B-terminated aluminium diboride-structured ScB$_{2}$(11−21) covered by Pd(111) by ML-r2SCAN+rVV10 → separation between the metal and substrate slabs 1.5 Å
rutile-structured ZnF$_{2}$(110) covered by Pd(001) by ML-r2SCAN+rVV10 → separation between the metal and substrate slabs 1.9 Å
fluorite-structured CoSi$_{2}$(110) covered by Ir(111) by ML-r2SCAN+rVV10 → separation between the metal and substrate slabs 2.0 Å
TiN(001) on KMgF3(110) (cubic perovskite structure) by ML-r2SCAN+rVV10 → separation between the metal and substrate slabs 2.1 Å